Compound; Space group; Method; Elastic stiffness C33 [GPa]
Sc6CF14; Cmce; ML-DFT (r2SCAN); 193